Surrogate-model predictions (not first-principles results)

When tetragonal LiSc3Te4O (I-42d) is calculated with ML-DFT (r2SCAN), the predicted Eg is 0.85 eV.

When NiGe on Ga2AsP(001) is calculated with ML-DFT (r2SCAN), the interfacial energy per unit area (γ_int) is 1.15 J/m^2.

We ran ML-DFT (r2SCAN) on orthorhombic V2TiH6 (Immm) and found that its modulus of elasticity in shear is 66 GPa.

We ran ML-DFT (r2SCAN) on TiNi12Zn3 (Im-3m) and found that its bulk modulus is 198 GPa.